Values estimated by a neural network for real and hypothetical materials (not calculations).

Q: What does ML-HSE06 + SOC give for the In0.3125Ga0.6875As0.375P0.625/Ge0.0625Si0.9375 heterojunction (substrate: Si(001)) (remark: this method failed a lab check)?
A: The valence band lineup (In0.3125Ga0.6875As0.375P0.625 measured from Si0.9375Ge0.0625) is 0.25 eV.

Q: What does ML-HSE06 + SOC give for the GaSb0.5As0.5/In0.0625Ga0.9375P0.25Sb0.75 heterojunction (substrate: In0.75Ga0.25As(110)) (remark: this method failed a lab check)?
A: The valence band lineup (GaAs0.5Sb0.5 measured from In0.0625Ga0.9375P0.25Sb0.75) is -0.09 eV.

Q: What does ML-HSE06 + SOC give for the GaSb/In0.5Al0.25Ga0.25As heterojunction (substrate: ZnSe(001)) (remark: this method failed a lab check)?
A: The valence band lineup (GaSb measured from In0.5Al0.25Ga0.25As) is 1.11 eV.

Task: estimate the ML-HSE06 + SOC result for ZnSe/Zn0.875Mg0.125Se on GaAs(110) (remark: this method failed a lab check).
Answer: valence band lineup (ZnSe measured from Zn0.875Mg0.125Se) 0.08 eV